According to ML-DFT-r2SCAN, melt-quenched amorphous La21.5Ti12.4Ta2.6O63.5 (remark: a learned potential made the glass) has an εs of 24.1.